ML-DFT (r2SCAN) gives non-crystalline silicon boron oxynitride (B/(Si+B) = 0.02, N/(N+O) = 0.54) (remark: a learned potential made the glass) a static relative permittivity εr of 6.3.

ML-DFT (r2SCAN) gives non-crystalline Al0.72Ti0.28O1.64 (remark: a learned potential made the glass) a static relative permittivity εr of 13.

ML-DFT (r2SCAN) gives non-crystalline Te0.53Zr0.47Ox (remark: a learned potential made the glass) a static relative permittivity εr of 18.

ML-DFT (r2SCAN) predicts that non-crystalline hafnium zirconium barium silicon oxynitride (Zr/(Hf+Zr+Ba+Si) = 0.31, Ba/(Hf+Zr+Ba+Si) = 0.18, Si/(Hf+Zr+Ba+Si) = 0.18, N/(N+O) = 0.38) (remark: a learned potential made the glass) has a static relative permittivity εr of 18.

ML-DFT (r2SCAN) predicts that non-crystalline Hf0.75P0.17Te0.04Ge0.04O2.08 (remark: a learned potential made the glass) has a static relative permittivity εr of 14.

ML-DFT (r2SCAN) gives non-crystalline Ta0.45Zr0.37Hf0.1Si0.08O2.23 (remark: a learned potential made the glass) a static relative permittivity εr of 18.

ML-DFT (r2SCAN) gives amorphous Ge83In14Al3 oxide (remark: a learned potential made the glass) a static relative permittivity εr of 7.3.

ML-DFT (r2SCAN) predicts that amorphous Hf72Ti16Al12 oxide (remark: a learned potential made the glass) has a static relative permittivity εr of 19.